Predictions of a model fitted to DFT for real and hypothetical materials (not calculations).

When tetragonal AlInP$_{2}$(100) [zincblende (110)] deposited on half-Heusler YPtSb(110) is calculated with ML-r2SCAN+rVV10 with HSE06 band edges, the valence offset (film less substrate) is -1.30 eV.
We ran ML-r2SCAN+rVV10 with HSE06 band edges on tetragonal BaTiO$_{3}$(110) deposited on cubic Cu$_{3}$NbSe$_{4}$(100) and found that its valence offset (film less substrate) is -1.70 eV.
We ran ML-r2SCAN+rVV10 with HSE06 band edges on PbFCl-type NdSF(001) deposited on trigonal Mg$_{3}$Nb$_{6}$O$_{11}$(0001) (remark: 4f levels left out) and found that its valence offset (film less substrate) is -2.09 eV.
We ran ML-r2SCAN+rVV10 with HSE06 band edges on rock-salt CdO(100) deposited on cubic Ge(100) and found that its valence offset (film less substrate) is -1.89 eV.
When cubic ZnS(110) deposited on defect chalcopyrite ZnAl$_{2}$Te$_{4}$(001), lattice match 3 is calculated with ML-r2SCAN+rVV10 with HSE06 band edges, the valence offset (film less substrate) is -1.29 eV.
When rhombohedral NaRhO$_{2}$(0001) deposited on cubic Ge(111) is calculated with ML-r2SCAN+rVV10 with HSE06 band edges, the valence offset (film less substrate) is -1.33 eV.
We ran ML-r2SCAN+rVV10 with HSE06 band edges on orthorhombic RuSb$_{2}$(010) deposited on monoclinic LaVO$_{4}$(001) and found that its valence offset (film less substrate) is 3.46 eV.
We ran ML-r2SCAN+rVV10 with HSE06 band edges on P-3m1 Pr2O2Se(0001) on R-3m NaYS2(10-14), fit 2 (remark: 4f levels left out) and found that its valence offset (film less substrate) is 0.53 eV.
We ran ML-r2SCAN+rVV10 with HSE06 band edges on P21/m HfS3(001) on I4/mmm Sr2TiO4(001), fit 2 and found that its valence offset (film less substrate) is -1.14 eV.
When orthorhombic Sb$_{2}$S$_{3}$(100) deposited on cubic ZrOS(100) is calculated with ML-r2SCAN+rVV10 with HSE06 band edges, the valence offset (film less substrate) is 0.56 eV.
We ran ML-r2SCAN+rVV10 with HSE06 band edges on F-43m CdSe(110) on I-42d CuGaS2(110), fit 2 and found that its valence offset (film less substrate) is -0.42 eV.
We ran ML-r2SCAN+rVV10 with HSE06 band edges on monoclinic Al$_{2}$O$_{3}$(100) deposited on cubic C(100) and found that its valence offset (film less substrate) is -2.28 eV.